Task: estimate the ML-r2SCAN meta-GGA result for Al10InRu2 in Cmcm.
Answer: Drude plasma energy (maximum over directions) 2.83 eV